Estimates, from a fitted model

compound | ML-estimated average volume per atom [Å³/atom]
Cs3P11: 31
Co6Ag23: 16.1
TbBa3O6H6Cl3: 15.2
SiAg6SeO8: 14.0
NaH0.9F0.1: 14.0
H14C5I2N2F4: 11.8
V3LiSe2O12: 12.7
HgKAs3O9: 14.6
GaRbSe2O6: 15.6
Nd4Rb5Si4O16F: 15.5
Nb6CeAs5O29: 13.7
Al2Na4SrO6: 13.6
C4Cl2CrH10P2: 12.0
Na2ZnF4: 12.5
BaLi2ZnCuO4: 12.3
Tl2SiTe3: 33
Pr2HgS4: 25
Hf5In2.7Sn0.3: 22
Rb4Al2Nb11O20F: 13.5
WIn8K8: 37
GaKSiO4: 14.7
Ni3Zn6TaNaO12: 10.9
SnB3H10NCl3: 13.0
CuK2H4F4O2: 11.9
WNbO4: 11.5
CCl2Se2S2O3F3: 19.1
TaH4C3N2Cl4: 16.1
MgBaTe4Ge: 35
KPPbClO5: 16.5
GaBPbCO6: 11.5
Rb3Sb3Pb2F26: 16.6
H7Mg2Nd: 9.9